Rough figures, taken from calculations and perturbed at random

Calculations on vanadium migration by the interstitial mechanism in Al2O3 (C2/m) (θ-phase, charge +2, unpaired electrons: 3) with approximate DFT-HSE06 (remark: r2SCAN's barrier changed by +0.36 eV from the smaller supercell to the larger, so it may not be converged in the cell's size; By the program's test, r2SCAN's top is a crossing of two electronic states, and not a smooth saddle) yield an E_m along [0 1 0] of 0.81 eV.
Calculations on the Al-Ge pair (Al_{Si}–Ge_{Si}) in 4H-SiC with approximate DFT-HSE06 yield an E_b (p-type limit, E_F = E_v, positive if bound) of 0.16 eV.
With approximate DFT-HSE06, we obtain for the Mn-Be pair (Mn_{Ga}–Be_{i}) in GaN an E_b (E_F = E_v + E_g/2, positive if bound) of 1.31 eV.
With approximate DFT-HSE06, we obtain for the Mg-Mg pair (Mg_{Hf}–Mg_{Hf}) in ferroelectric orthorhombic HfO2 (remark: the host may rearrange around Mg_Hf–Mg_Hf(0); the host may rearrange around Mg_Hf(0)) an E_b (neutral defects, positive if bound) of 1.16 eV.
Calculations on the C-P pair (C_{Si}–P_{Si}) in alpha-quartz SiO2 with approximate DFT-HSE06 yield an E_b (C_{Si}^{×} + P_{Si}^{•} → (C_{Si}-P_{Si})^{•}, positive if bound) of 0.42 eV.